Properties predicted by machine learning for possibly hypothetical materials (not calculations)

Sb₃Al₂ in No. 136
functional: ML-r²SCAN
remark: without LO-TO splitting
maximum zone-center phonon frequency (no LO-TO splitting): 325 1/cm